Values estimated by a neural network for real and hypothetical materials (not calculations)

| formula | theory | energy per unit area to separate the interface into unrelaxed slabs [J/m^2] |
|---|---|---|
| HfN(100)/1L GaS | ML-r2SCAN+rVV10 | 1.91 |
| Re(0001)/1L α-In₂Se₃ (octahedral In down) | ML-r2SCAN+rVV10 | 2.92 |
| NbC(100)/1L Sb₂Te₃ | ML-r2SCAN+rVV10 | 0.68 |
| monolayer MoS2 on Ni(100) | ML-r2SCAN+rVV10 | 1.78 |
| In(001)/1L PdSe₂ | ML-r2SCAN+rVV10 | 0.68 |
| Ti₃C₂Cl₂/1L α-In₂Se₃ (octahedral In down) | ML-r2SCAN+rVV10 | 0.25 |
| NbN(100)/1L PdSe₂ | ML-r2SCAN+rVV10 | 2.61 |
| ZrSiTe/1L MoSe₂ | ML-r2SCAN+rVV10 | 0.29 |
| monolayer SnS2 on Cu(111) | ML-r2SCAN+rVV10 | 1.96 |
| monolayer WSSe (S side down) on Pd(100) | ML-r2SCAN+rVV10 | 1.50 |
| Ni(100)/1L TiS₃ | ML-r2SCAN+rVV10 | 3.44 |
| monolayer MoSSe (S side down) on As(01-12) | ML-r2SCAN+rVV10 | 0.39 |
| As(0001)/1L PtS₂ | ML-r2SCAN+rVV10 | 0.28 |
| MoSi₂(110)/1L PdS₂ | ML-r2SCAN+rVV10 | 1.56 |
| Sb(0001)/1L PtTe₂ | ML-r2SCAN+rVV10 | 0.31 |
| monolayer WSSe (S side down) on Rh(111) | ML-r2SCAN+rVV10 | 1.43 |
| Ag(110)/1L MoTe₂ | ML-r2SCAN+rVV10 | 0.80 |
| monolayer α-In2Se3 (octahedral In down) on CoSi2(111) | ML-r2SCAN+rVV10 | 1.21 |
| Fe(110)/1L MoSi₂N₄ | ML-r2SCAN+rVV10 | 0.44 |
| monolayer PdS2 on Pt3Sn(111) | ML-r2SCAN+rVV10 | 1.09 |
| Hf(0001)/1L SnS | ML-r2SCAN+rVV10 | 4.50 |
| Tl(0001)/1L BiOCl | ML-r2SCAN+rVV10 | 0.33 |
| monolayer PtTe2 on Pd(111) | ML-r2SCAN+rVV10 | 1.93 |
| Ir(110)/1L MoSSe (S side down) | ML-r2SCAN+rVV10 | 1.93 |
| AuAl₂(111)/1L SnSe₂ | ML-r2SCAN+rVV10 | 2.40 |
| CoSi₂(110)/1L GaS | ML-r2SCAN+rVV10 | 0.42 |
| monolayer GaTe on NbS2 | ML-r2SCAN+rVV10 | 0.29 |
| Ru(101̄1)/1L HfS₂ | ML-r2SCAN+rVV10 | 1.88 |
| Cu(110)/1L WSSe (S side down) | ML-r2SCAN+rVV10 | 1.00 |
| monolayer WSSe (Se side down) on ZrSiTe | ML-r2SCAN+rVV10 | 0.29 |
| Ru(101̄0)/1L Bi₂Te₃ | ML-r2SCAN+rVV10 | 3.34 |
| graphite/1L Bi₂Te₃ | ML-r2SCAN+rVV10 | 0.26 |